{"formula": "MgHfCuIr", "sg": "F-43m", "xc": "ML-r2SCAN", "colour CIELAB (L*)": 68.0}
{"formula": "TiCr7Ir4Rh8", "sg": "C2/m", "xc": "ML-r2SCAN", "interband ε2 (1.25 eV)": 57.6}
{"formula": "Pd5Bi7", "sg": "Imm2", "xc": "ML-r2SCAN", "volume [Å³/atom]": 24.0}
{"formula": "CrNb2O6", "sg": "C2/m", "case": "at 300 K", "xc": "ML-r2SCAN+U", "lattice thermal conductivity (c) [W/(m K)]": 4.9}
{"formula": "EuSnH2Cl2", "sg": "P2_1", "xc": "ML-r2SCAN", "net magnetic moment [μB/atom]": 1.174}
{"formula": "KSr6Sc3Bi3C7", "sg": "P-4m2", "xc": "ML-r2SCAN+rVV10", "interband ε2 (3 eV)": 7.13}
{"formula": "SnSb", "sg": "Fm-3m", "xc": "ML-r2SCAN+rVV10", "colour CIELAB (L*)": 92.4}
{"formula": "AgGeGaO4", "sg": "Imma", "xc": "ML-r2SCAN", "hole polaron mass [m_e]": 6.2}
{"formula": "KTeF5", "sg": "Pnma", "xc": "ML-r2SCAN shifted to the HSE06 gap", "predicted onset above band gap [eV]": 0.141}
{"formula": "Cs2TaH7", "sg": "C2/c", "xc": "ML-r2SCAN", "volume [Å³/atom]": 16.3}
{"formula": "NaFe(CO3)F", "sg": "P-62m", "xc": "ML-r2SCAN", "vibrational free energy (298 K) [meV/atom]": 53}
{"formula": "Ca6In14IrRh3", "sg": "P-62m", "xc": "ML-r2SCAN", "reflectance (dip in reflectance) [%]": 50.9}
{"formula": "Rb2Na3YAlSiS7", "sg": "P-1", "xc": "ML-r2SCAN", "gap slope with pressure [meV/GPa]": -11}
{"formula": "NiSnO", "sg": "Pca21", "xc": "ML-r2SCAN", "resistivity times mean free path along best axis [×10⁻¹⁶ Ω m²]": 78}
{"formula": "Ba2CdIn", "sg": "Fm-3m", "xc": "ML-r2SCAN", "permittivity at 633 nm (ε2)": 16.6}
{"formula": "Th2SeS3", "sg": "P-3m1", "xc": "ML-r2SCAN+rVV10 and r2SCAN", "highest polar longitudinal frequency [cm-1]": 325}